Machine-learning estimates for possibly hypothetical materials (not calculations).

Within ML-r2SCAN+rVV10 with HSE06 band edges, the IrO₂ (110)/single-layer MoS₂ junction (remark: this method failed a lab check) is found to have a Schottky barrier height for electrons of 1.25 eV. monolayer MoS2 on Pt(100) was studied in ML-r2SCAN+rVV10 with HSE06 band edges (remark: this method failed a lab check), where its Schottky barrier height for electrons equals 0.91 eV. Within ML-r2SCAN+rVV10 with HSE06 band edges, the Al (111)/single-layer MoTe₂ junction (remark: this method failed a lab check) is found to have a Schottky barrier height for electrons of 0.45 eV. Within ML-r2SCAN+rVV10 with HSE06 band edges, monolayer ZrS2 on VN(100) (remark: this method failed a lab check) is found to have a Schottky barrier height for electrons of 0.31 eV. Within ML-r2SCAN+rVV10 with HSE06 band edges, monolayer WSi2N4 on IrTe2 (remark: this method failed a lab check) is found to have a Schottky barrier height for electrons of 1.99 eV. Within ML-r2SCAN+rVV10 with HSE06 band edges, the RuO₂ (110)/single-layer ZrSe₃ junction (remark: this method failed a lab check) is found to have a Schottky barrier height for electrons of 0.58 eV. Within ML-r2SCAN+rVV10 with HSE06 band edges, the As (0001)/single-layer ZrS₂ junction (remark: this method failed a lab check) is found to have a Schottky barrier height for electrons of 0.26 eV. the NiSi₂ (111)/single-layer GaSe junction was studied in ML-r2SCAN+rVV10 with HSE06 band edges (remark: this method failed a lab check), where its Schottky barrier height for electrons equals 1.20 eV. Within ML-r2SCAN+rVV10 with HSE06 band edges, the Au (100)/single-layer PtTe₂ junction (remark: this method failed a lab check) is found to have a Schottky barrier height for electrons of 0.79 eV. monolayer SnO on Ir(100) was studied in ML-r2SCAN+rVV10 with HSE06 band edges (remark: this method failed a lab check), where its Schottky barrier height for electrons equals 2.09 eV. monolayer GeSe on ZrSiSe was studied in ML-r2SCAN+rVV10 with HSE06 band edges (remark: this method failed a lab check), where its Schottky barrier height for electrons equals 1.54 eV. Within ML-r2SCAN+rVV10 with HSE06 band edges, the Sc (10-10)/single-layer SnSe₂ junction (remark: this method failed a lab check) is found to have a Schottky barrier height for electrons of 0.27 eV.